Estimates from a network trained on simulations for materials that may not exist (not first-principles results).

Task: estimate the ML-r2SCAN+rVV10 result for Pnma TiSi(210) on Pm-3m Na3OCl(100), fit 2 (remark: this method failed a lab check).
Answer: interface separation energy 1.36 J/m²

Task: estimate the ML-r2SCAN meta-GGA result for Ni6CrO8 (space group Fm-3m).
Answer: estimated E_g 0.10 eV

Q: What does ML-r2SCAN meta-GGA give for Sc3CuZn (space group Cmcm)?
A: The room-temperature resistivity is 60 micro-ohm cm.

Task: estimate the ML-r2SCAN with HSE06 band edges result for a Sc3CoC4/O-terminated diamond(001) stack (remark: this method failed a lab check).
Answer: n-type barrier height 3.64 eV

Q: What does ML-r2SCAN+rVV10 give for AgKZnSnTe4 (space group I-4) (temperature: 300)?
A: The isotope-pure κ_ph at T = 300 K, averaged over directions (BTE, r2SCAN) is 0.71 W m-1 K-1.

Q: What does ML-r2SCAN+U+rVV10 give for KCdCoCl5 (space group C2/c)?
A: The m_h is 5.9 m_e.

Task: estimate the ML-r2SCAN meta-GGA result for a neutral V_P center in Mn2RuP (space group F-43m) (phosphorus chemical potential at its upper limit).
Answer: E_f 1.98 eV

Q: What does ML-r2SCAN with HSE06 band edges give for a Sc3In/AlN(0001) stack (remark: this method failed a lab check)?
A: The n-type barrier height is 2.78 eV.

Task: estimate the ML-HSE06 hybrid DFT result for Na2Mg22Sb7F25 (space group Amm2).
Answer: estimated E_g 1.75 eV

Q: What does ML-r2SCAN meta-GGA give for amorphous indium hafnium zinc tin oxide (In0.46Hf0.23Zn0.19Sn0.12O1.58) (remark: a learned potential made the glass)?
A: The low-frequency dielectric constant is 16.6.

Q: What does ML-r2SCAN+rVV10 give for BL Zn(OH)2 (remark: this method failed a lab check)?
A: The separation work is 0.530 J/m².

Q: What does ML-r2SCAN meta-GGA give for AgRhPb (space group Pnma)?
A: The shear modulus G is 25.9 GPa.

Q: What does ML-r2SCAN meta-GGA give for a-Si15.6Sr15.6Ta8.8O42.6N17.4 (remark: a learned potential made the glass)?
A: The per-atom formation energy is -2.53 eV per atom.

Q: What does ML-r2SCAN meta-GGA give for the Fe3Ni6Al (10-12) surface (space group P-3m1)?
A: The E_surf is 2.22 J/m².

Task: estimate the ML model of the study of adsorption in HSE06+D4 (starting from r2SCAN+rVV10's structures) result for the Na5TaWSe8 (210) surface (space group C2).
Answer: adsorption energy of sulfur from HSE06 with the D4 dispersion correction -0.02 eV

Task: estimate the ML-r2SCAN+rVV10 result for a-Te-Se-Si (23 at.% Se and 22 at.% Si, balance Te) (remark: a learned potential made the glass).
Answer: elastic modulus (E) 14.8 GPa